Estimated by a model fitted to DFT

ordered Si0.5Ge0.5 (space group #216), Cu interstitial migration, ordered zinc-blende, 1- charge state
functional: ML-estimated DFT (r2SCAN)
migration barrier: 0.61 eV

MoS2 (space group P63/mmc), Cl migration by the interstitial mechanism, bulk 2H, charge -1
functional: ML-estimated DFT (r2SCAN)
migration barrier: 1.01 eV

GaP (space group F-43m), Pd migration by the interstitial mechanism, zinc-blende, charge +1
functional: estimated hybrid DFT (HSE06)
migration barrier: 0.4 eV

ZnO, Mn interstitial migration, 3+ charge state
functional: ML-predicted DFT (r2SCAN)
migration barrier: 0.89 eV

Ga2O3 (space group C2/m), P migration by the interstitial mechanism, β-phase, charge -1
functional: ML-estimated DFT (r2SCAN)
migration barrier: 0.99 eV

SiO2 (space group #154), Sb interstitial migration, α-quartz, 1+ charge state
functional: estimated hybrid DFT (HSE06)
migration barrier: 0.61 eV

SnO2 (space group #136), S interstitial migration, rutile, neutral charge state
functional: ML-hybrid DFT (HSE06)
migration barrier: 0.75 eV

Cu2O (space group #224), B interstitial migration, cuprite, 1- charge state
functional: ML-predicted DFT (r2SCAN)
migration barrier: 1.23 eV

GaSb, Mo interstitial migration, 1+ charge state
functional: ML-estimated DFT (r2SCAN)
migration barrier: 0.95 eV

ZrO2 (space group P42/nmc), Pd migration by the interstitial mechanism, tetragonal, charge +4
functional: surrogate DFT (r2SCAN)
migration barrier: 2.55 eV

ZrSiO4 (space group #141), Sb interstitial migration, zircon-type, 1+ charge state
functional: surrogate hybrid DFT (HSE06)
migration barrier: 0.6 eV

SiC (space group #186), Mo interstitial migration, 4H, 2+ charge state
functional: surrogate DFT (r2SCAN)
migration barrier: 2.98 eV

GaAs (space group F-43m), Ta migration by the interstitial mechanism, zinc-blende, charge +1
functional: ML-estimated DFT (r2SCAN)
migration barrier: 1.59 eV

La2O3 (space group #164), Au interstitial migration, hexagonal, 3+ charge state
functional: ML-estimated DFT (r2SCAN)
migration barrier: 1.31 eV

InP, vacancy-mediated S diffusion on the P sublattice, 2- charge state
functional: surrogate DFT (r2SCAN)
migration barrier: 2.44 eV

LaAlO3 (space group #167), Ca interstitial migration, rhombohedral, 2+ charge state
functional: ML-DFT (r2SCAN)
migration barrier: 1.51 eV

HfO2 (space group Pca21), Be migration by the vacancy mechanism, polar orthorhombic, on Hf's site, paired with a vacancy of Hf, charge -6
functional: ML-DFT (r2SCAN)
migration barrier: 1.82 eV

Ge, Au interstitial migration, 1+ charge state
functional: ML-DFT (r2SCAN)
migration barrier: 0.2 eV

Cu, vacancy-mediated Zn diffusion on the Cu sublattice
functional: surrogate DFT (r2SCAN)
migration barrier: 0.77 eV

Si, Sb interstitial migration, 3+ charge state
functional: estimated DFT (r2SCAN)
migration barrier: 1.5 eV

BeO (space group P63mc), W migration by the interstitial mechanism, wurtzite, charge +2
functional: estimated hybrid DFT (HSE06)
migration barrier: 2.04 eV

In2O3 (space group #206), Ge interstitial migration, bixbyite, 2+ charge state
functional: ML-DFT (r2SCAN)
migration barrier: 1.34 eV

Si2N2O (space group Cmc21), S migration by the vacancy mechanism, orthorhombic, on N's site, paired with a vacancy of N, charge +4
functional: ML-estimated DFT (r2SCAN)
migration barrier: 3.37 eV

Y2O3 (space group #206), P interstitial migration, bixbyite, 5+ charge state
functional: ML-predicted DFT (r2SCAN)
migration barrier: 2.6 eV